Neural-network predictions for possibly hypothetical materials.

formula; method; remark; result
AlAsSb (Sb content 43.75%)/ZnMgSe (Zn content 18.75%) on a (001) Zn0.125Cd0.875Se substrate; ML-HSE06 with spin–orbit coupling; this method failed a lab check; conduction band lineup (Zn0.1875Mg0.8125Se measured from AlAs0.5625Sb0.4375) -0.1 eV
AlAs0.75Sb0.25/GaAs0.625P0.375 on GaAs(110); ML-HSE06 with spin–orbit coupling; this method failed a lab check; conduction band lineup (GaAs0.625P0.375 measured from AlAs0.75Sb0.25) 0.2 eV
In0.5625Al0.25Ga0.1875As/AlAsSb (Sb content 75%) on a (001) GaSb substrate; ML-HSE06 with spin–orbit coupling; this method failed a lab check; conduction band lineup (AlAs0.25Sb0.75 measured from In0.5625Al0.25Ga0.1875As) 0.9 eV
GaSb/InAlSb (In content 81.25%) on a (001) AlAs0.55Sb0.45 substrate; ML-HSE06 with spin–orbit coupling; this method failed a lab check; conduction band lineup (In0.8125Al0.1875Sb measured from GaSb) -0.3 eV